ML-DFT (r2SCAN) gives Ba₆Mg₂Al₂Zn₁₉Pd₉ in P3̄m1 a least unscreened plasma energy over polarisations of 2.2 eV.
ML-DFT (r2SCAN) gives Ga8Zn4In in C2/m a permittivity at 633 nm (ε1) of -43.
ML-DFT (r2SCAN) predicts that ZrPd₈Bi₂ in P1̄ has a colour CIELAB (L*) of 80.
ML-DFT (r2SCAN) predicts that Sr₃ScAlO₆ in R3̄c has a mean longitudinal polar phonon of 68 meV.
ML-r²SCAN with HSE06 band edges predicts that LaPd₃ on CdSe(101̄0) (remark: this method failed a lab check) has a hole barrier of 1.7 eV.
ML-DFT (r2SCAN) predicts that CeP₂S₇ in P1̄ has a vibrational free energy (100 K) of 44 meV/atom.
ML-r²SCAN+rVV10 gives P6/mmm YB₂(101̄1) with a P4/mmm CuAu(001) overlayer a contact potential of 1.2 eV.
ML-r²SCAN+rVV10 shifted to the HSE06 gap gives Rb2ReBr5F in I4mm an efficiency of an ideal solar cell 0.5 μm thick by direct absorption of 3 %.
ML-hybrid DFT (HSE06) gives K₂La₂Ti₃O₁₀ in I4/mmm a refractive index of 2.1.
ML-DFT (r2SCAN) gives Sc₂₅Al₈Cu₃Rh₂ in P4/mmm an absorption of a small sphere in water (700 to 1350 nm) of 5.2 μm²/μm³.
ML-DFT (r2SCAN) gives ScGaO3 in P63cm a vibrational free energy (100 K) of 70 meV/atom.
ML-r²SCAN+D4 predicts that Nd₃NPo₃ in Pbcn has a Young's modulus of 50 GPa.
ML-DFT (r2SCAN) predicts that Mn5Ga2Ge in I4/mcm has a resistivity times mean free path along best axis of 18 ×10⁻¹⁶ Ω m².
ML-DFT (r2SCAN) predicts that Rh9PtAu2 in P4/mmm has an elastic constant (C33) of 335 GPa.
ML-DFT (r2SCAN) predicts that CdAg2SiSe2S2 in C2 has a largest shear d of 18 pC/N.
ML-DFT (r2SCAN) gives AgGaTe₂S₈ in Cmmm a daylight through a 10 nm film of 44 %.
ML-DFT (r2SCAN) predicts that H₃Ca₂USe₆ in C2/m has a vibrational free energy (50 K) of 65 meV/atom.
ML-DFT (r2SCAN) gives GeNi4ZnGa2 in R-3m a unscreened plasma energy of free electrons of 6.5 eV.
ML-r²SCAN shifted to the HSE06 gap gives CsCoAu₃(CN)₆ in P312 an estimated onset above band gap of 0.13 eV.
ML-r²SCAN + spin-orbit coupling gives Ra₃Sr₄O₇ in Immm a valence spin splitting of 0.0 meV.
ML-DFT (r2SCAN) gives La₁₈MgTc₃Pt₂Rh₆ in Pmm2 a wavelength (dip in reflectance) of 467 nm.
ML-DFT (r2SCAN) predicts that Zr2Pd4CuGa3 in P-4m2 has a plasmonic quality −ε1/ε2 at 633 nm of 0.3.
ML-DFT (r2SCAN) predicts that ScPd₃S₂ in I4mm has a reflectance (633 nm) of 48 %.
ML-DFT (r2SCAN) gives Sr₂BaAu in Cmcm an interband ε2 (2 eV) of 8.